Values estimated by a neural network for materials that may not exist

Compound, Symmetry, System, Method, Isotopically pure lattice thermal conductivity [W/(m K)]
SrNiAsO5Cs, "P212121, orthorhombic", 300 K, ML-r²SCAN+U, 1.04
BiFeGa2O6, "R-3, rhombohedral", 300 K, ML-r²SCAN+U, 4.6